Surrogate-model predictions

According to ML-estimated HSE06, the N_O-Na_In complex in InGaZnO4 [P2/m] (an ordered alloy) has a neutral complex dissociation energy of 2.25 eV.

At the ML-predicted HSE06 level, a nearest-neighbor pair of a vacancy on the In site and O at a P site in zinc-blende InP shows an association energy for O_P(+1) + v_In(-3) → O_P–v_In(-2) of 1.96 eV.

At the ML-estimated HSE06 level, Be on Hf's site next to interstitial Fe in polar orthorhombic HfO2 shows a fixed-charge binding energy (q = -1) of 1.6 eV.

According to ML-predicted HSE06, a Be atom occupying a Hf site next to a La_Hf substitution in HfZrO4 [Pc] (an ordered alloy) has a binding energy with pair and constituents neutral of 1.72 eV.